Surrogate-model predictions

P-3m1 Ti2O(10-10) on P63/mmc Cd(10-11) | ML-r2SCAN+rVV10 | work of separation 2.99 J/m²
film of cubic BP(100) on cubic BaTe(100) | ML-r2SCAN+rVV10 | work of separation 0.98 J/m²
C2/m Pt3Si(11-1) on R-3m AgScO2(0001) | ML-r2SCAN+rVV10 (remark: this method failed a lab check: work of separation) | work of separation 1.98 J/m²
film of hexagonal HfB₂(0001) on 4H SiC(0001)A | ML-r2SCAN+rVV10 (remark: this method failed a lab check: work of separation) | work of separation 5.42 J/m²
film of cubic YPt₃(100) on tetragonal NbAs(001) | ML-r2SCAN+rVV10 | work of separation 4.84 J/m²
film of hexagonal Ti(101̄0) on tetragonal ZrAl₃(001) | ML-r2SCAN+rVV10 | work of separation 3.98 J/m²
film of orthorhombic SrCaGe(100) on orthorhombic CsS(010) | ML-r2SCAN+rVV10 | work of separation 0.51 J/m²
film of α-Cr₂O₃(011̄2) on orthorhombic ZnGeN₂(010) | ML-r2SCAN+rVV10 | work of separation 3.02 J/m²
film of hexagonal Pt₂Si₃(0001) on cubic YP(100) | ML-r2SCAN+rVV10 | work of separation 1.78 J/m²
film of WC-type MoP(0001) on rhombohedral RbHoSe₂(101̄1) | ML-r2SCAN+rVV10 (remark: this method failed a lab check: work of separation) | work of separation 1.41 J/m²
V(110) on a NbC(001) substrate | ML-r2SCAN+rVV10 (remark: this method has passed no lab check, and failed one on pairs that react) | work of separation 4.36 J/m²
Pm-3m NdHg(111) on Pbcn W2C(010) | ML-r2SCAN+rVV10 | work of separation 3.5 J/m²
film of AuCu3-type TmIn₃(110) on fcc Pt(110) | ML-r2SCAN+rVV10 | work of separation 4.26 J/m²
film of hexagonal Hf₅Si₃(101̄0) on cubic TiIr₃(100) | ML-r2SCAN+rVV10 | work of separation 6.15 J/m²
film of rutile RuO₂(100) on tetragonal Cs₂HgO₂(110) | ML-r2SCAN+rVV10 (remark: this method failed a lab check: work of separation) | work of separation 0.55 J/m²
film of C15 LuIr₂(100) on tetragonal Hf₂Si(101) | ML-r2SCAN+rVV10 | work of separation 4.4 J/m²
Pm-3m VRh3(100) on R-3c Ga2O3(10-11) | ML-r2SCAN+rVV10 (remark: this method failed a lab check: work of separation) | work of separation 3.04 J/m²
film of cubic HfRu(100) on monoclinic TaSb₂(201̄) | ML-r2SCAN+rVV10 | work of separation 2.96 J/m²
F-43m SiC(110) on Pnma LaCrO3(001) | ML-r2SCAN+rVV10 | work of separation 3.66 J/m²
film of rutile IrO₂(110) on fcc Al(111) | ML-r2SCAN+rVV10 | work of separation 3.61 J/m²
film of fcc Cu(110) on hexagonal FeSn(101̄0) | ML-r2SCAN+rVV10 | work of separation 2.43 J/m²
film of tetragonal Co₂B(101) on rhombohedral TlBiS₂(011̄2) | ML-r2SCAN+rVV10 (remark: this method failed a lab check: work of separation) | work of separation 1.72 J/m²
P4/mmm CuAu(101) on P42/mnm GeO2(100) | ML-r2SCAN+rVV10 (remark: this method failed a lab check: work of separation) | work of separation 1 J/m²
CuPd(110) on a Mo₂C(110) substrate | ML-r2SCAN+rVV10 (remark: this method has passed no lab check, and failed one on pairs that react) | work of separation 3.76 J/m²